Properties predicted by machine learning.

GdVO4 in I41/amd, Gd and V on each other's sites, charge: 0 by ML-DFT-r2SCAN => energy cost of swapping two nearby atoms 6.63 eV
tetragonal Ca24Hf3NbO32 in No. 123, (111) surface by an ML model of the study of adsorption in HSE06 (starting from r²SCAN's structures) => sulfur adsorption energy calculated with the HSE06 hybrid functional -2.07 eV